Properties predicted by machine learning for known or invented materials (not simulated directly):

Task: estimate the ML model of a dielectric-dependent hybrid+SOC result for CaZr0.5Ge0.5O3/K0.5Na0.5NbO3 on SrTiO3(001) (remark: this method failed a lab check).
Answer: hole barrier from the first layer into the second -0.5 eV

Task: estimate the ML-DFT-r2SCAN result for the (0001) surface plane of iron(II) titanate [#148].
Answer: adsorption energy of H by r2SCAN 0.2 eV

Q: What does ML-HSE06+SOC give for the In0.375Al0.1875Ga0.4375As/AlAs heterojunction (substrate: GaAs(001)) (remark: this method failed a lab check)?
A: The electron barrier from the first layer into the second is 0.2 eV.

Task: estimate the ML-r2SCAN+rVV10 result for amorphous Sn56Al28As16 oxide (remark: a learned potential made the glass).
Answer: density 5.5 g/cm³

Task: estimate the ML-DFT-HSE06 result for LiTcO4 [I-4].
Answer: estimated band gap 5.0 eV

Q: What does ML-HSE06+SOC give for the In0.375Ga0.625As/AlAs heterojunction (substrate: GaAs0.75Sb0.25(001)) (remark: this method failed a lab check)?
A: The hole barrier from the first layer into the second is 0.6 eV.

Task: estimate the ML-r2SCAN+rVV10 result for the (112) surface of Hf3TiZn4 [P4/mmm].
Answer: surface energy 2.2 J/m²

Q: What does ML-r2SCAN+rVV10 give for a ZnSe(100)/SrAl4O7(110) stack (remark: this method failed a lab check)?
A: The work of separation is 1.3 J/m².

Task: estimate the ML-r2SCAN+rVV10 result for K2BaPH [#121].
Answer: mean electron mass 0.6 electron masses

Q: What does ML-r2SCAN and HSE06 give for AgYbF4 [#88]?
A: The electronic permittivity is 2.6.

Q: What does ML-DFT-r2SCAN give for a neutral O vacancy in SrZn2(AsO4)2 [P21/c] (O-rich)?
A: The defect formation energy is 2.5 eV.

Task: estimate the ML-DFT-r2SCAN result for ZrLu2NbB4 [#25].
Answer: plasma frequency 3.5 eV

Task: estimate the ML-DFT-r2SCAN result for the (3-2-12) surface of V3ON [R-3].
Answer: surface energy 1.8 J/m²

Q: What does ML-r2SCAN+rVV10 give for the Zr–Y antisite pair in Y3ZrP2 [#72] (charge: 0)?
A: The energy to exchange two nearby atoms is 0.5 eV.

Q: What does ML-DFT-r2SCAN give for Ca2BiCl [P63/mmc]?
A: The bulk modulus is 33 GPa.

Task: estimate the ML-r2SCAN+rVV10 result for LiAg3HfSe4 [#2] (remark: without LO-TO splitting).
Answer: top optical phonon 309 cm⁻¹

Q: What does ML-DFT-r2SCAN give for ReSi on AlP(110)?
A: The interface energy is 1.6 J/m².

Q: What does ML-DFT-r2SCAN give for Pb2Ga4SiO10 [#9]?
A: The energy of formation is -2.0 eV per atom.

Q: What does ML-DFT-r2SCAN give for a crystalline PtRu electrode on a-HfO2, interfacial oxygen 2 nm⁻² (remark: a learned potential made the glass; this method failed a lab check)?
A: The effective work function is 5.2 eV.

Task: estimate the ML-DFT-r2SCAN result for Y in Ti at 550 K.
Answer: free energy of segregation to grain boundaries -0.3 eV

Task: estimate the ML-r2SCAN+U result for NaCrGe2O6 pyroxene.
Answer: mean electron mass 1.9 electron masses

Task: estimate the ML-DFT-r2SCAN result for glassy 67.5HfO2-30.5Ta2O5-2Al2O3 (mol%) (remark: a learned potential made the glass).
Answer: static dielectric constant 18

Task: estimate the ML-r2SCAN+rVV10 with HSE06 band edges result for MgTiO3(01-12)/RuAs2(010), fit 2.
Answer: valence offset (film less substrate) -2.8 eV

Q: What does ML-DFT-r2SCAN give for LuCdBe(PO4)F4 [#119]?
A: The bulk modulus is 132 GPa.

Q: What does ML-DFT-r2SCAN give for the (102) surface plane of Y2Pd [#62]?
A: The work function is 3.1 eV.

Task: estimate the ML-r2SCAN+rVV10 result for the (110) surface plane of zinc fluoride [#136].
Answer: ionization potential 8.5 eV

Task: estimate the ML model of the study of a defect (r2SCAN, against HSE06's band edges) result for bromine at an interstitial site in gallium arsenide [#216] (remark: further charges may be stable).
Answer: defect's formation energy in mid-gap, under the growth that favours it 4.0 eV

Q: What does ML-DFT-HSE06 give for FeCo2RhAu [#83]?
A: The estimated band gap is 0.0 eV.

Task: estimate the ML-r2SCAN+rVV10 result for single-layer BiOCl in contact with PdTe2.
Answer: unrelaxed work of separation 0.2 J/m²

Task: estimate the ML-DFT-r2SCAN result for Cs2RbZn3F9 [Pm-3m].
Answer: mean lattice thermal conductivity with one isotope of each element at 300 K by the Boltzmann equation in r2SCAN 2.4 W/(m K)

Task: estimate the ML-r2SCAN+rVV10 with HSE06 band edges result for rhombohedral Ga2O3(0001) contacted by NiSi(111) (remark: this method failed a lab check).
Answer: electron barrier 1.1 eV

Q: What does ML-DFT-r2SCAN give for glassy 24.3Al2O3-33.8SiO2-31.1MgO-10.8B2O3 (mol%) (remark: a learned potential made the glass)?
A: The static dielectric constant is 6.6.